Estimates for ideal, clean interfaces

ML-r2SCAN+rVV10 predicts that Fm-3m CdF2(110) on Fd-3m MgSc2S4(110) has a work of separation W$_{sep}$ of 1.07 J/m². ML-r2SCAN+rVV10 predicts that P63/mmc PtSn(10-10) on Im-3m Cr(111) has a work of separation W$_{sep}$ of 3.32 J/m².